# Properties predicted by machine learning for known or invented materials (not simulated directly)

ML-HSE06 run on Li2SiO3 (Cmc21) finished: index of refraction = 1.583
ML-HSE06 run on yttrium sulphate (R-3c, rhombohedral) finished: index of refraction = 1.494
ML-HSE06 run on YScO2(O2) (P-1) finished: index of refraction = 1.95
ML-HSE06 run on Sr5P3H (P63/mcm, hexagonal) finished: index of refraction = 2.70
ML-HSE06 run on MgZnFe2F12 (P321) finished: index of refraction = 1.74
ML-r2SCAN, of the electrons alone, at long wavelengths run on CaFe2O4-type La2BaO4 finished: index of refraction = 2.04
ML-HSE06 run on Sm3Cu3Sb4 (I-43d) finished: index of refraction = 4.67
ML-r²SCAN run on K2SeSO7 (P-1) finished: index of refraction = 1.522
ML-r2SCAN and r2SCAN+rVV10 run on AgLaTeSe (R-3m, rhombohedral) finished: index of refraction = 2.85
ML-r2SCAN and r2SCAN+rVV10 run on Li3SbSe4 (Pmn21, orthorhombic) finished: index of refraction = 2.22
ML-HSE06 run on GaAlP2S8 (P222, orthorhombic) finished: index of refraction = 1.93
ML-r²SCAN run on Nb2Pt2AlSb (I-42d) finished: index of refraction = 4.59
ML-r2SCAN and r2SCAN+rVV10 run on C2H2O4Hf (P212121, orthorhombic) finished: index of refraction = 1.72
ML-HSE06, on the structure from r2SCAN+U, of the electrons alone, at long wavelengths run on Zn4BaO8 (C2, monoclinic) finished: index of refraction = 1.83
ML-HSE06 run on SrSi4P6 (I-42d, tetragonal) finished: index of refraction = 3.04
ML-HSE06 run on KAlSe2 (I4/mcm) finished: index of refraction = 2.09